Estimated by a model fitted to DFT

- cubic LaCd(100)/orthorhombic Ta3N5(001) interface: ML-r2SCAN+rVV10 (remark: this method failed a lab check: work of separation) work of separation 2.9 J/m²
- P63/mcm Hf5Si3(10-10) on P63/mmc Ta4AlC3(0001): ML-r2SCAN+rVV10 work of separation 4.6 J/m²
- tetragonal TiAl(101)/α-ThSiO4(100) interface: ML-r2SCAN+rVV10 (remark: this method failed a lab check: work of separation) work of separation 1.3 J/m²
- cubic ZrIr3(110)/tetragonal AgIn5Se8(001) interface: ML-r2SCAN+rVV10 (remark: this method failed a lab check: work of separation) work of separation 2.5 J/m²
- Al3Sc(111) in contact with matlockite-structured LaOBr(001): ML-r2SCAN+rVV10 (remark: this method failed a lab check: a work of adhesion's change between two substrates) work of separation 0.3 J/m²
- monoclinic Ga4GeO8(001)/cubic GeTe(100) interface: ML-r2SCAN+rVV10 work of separation 0.5 J/m²
- rhombohedral Sb2Te3(0001)/monoclinic HfSe3(10-1) interface: ML-r2SCAN+rVV10 work of separation 0.3 J/m²
- CuAu(101) in contact with ζ-Fe2N-structured W2C(111): ML-r2SCAN+rVV10 (remark: this method has passed no lab check, and failed one on pairs that react) work of separation 3 J/m²
- cubic Xe(100)/tetragonal Ag2BaGeS4(001) interface: ML-r2SCAN+rVV10 work of separation 0.2 J/m²
- A15 Nb3Au(110)/rhombohedral KLaS2(10-14) interface: ML-r2SCAN+rVV10 (remark: this method failed a lab check: work of separation) work of separation 1.5 J/m²
- TiO2(112) [I4_1/amd]/rhombohedral Ga2O3(10-11) interface: ML-r2SCAN+rVV10 work of separation 1.2 J/m²
- orthorhombic CaTiO3(100)/cubic PbSe(110) interface: ML-r2SCAN+rVV10 work of separation 0.5 J/m²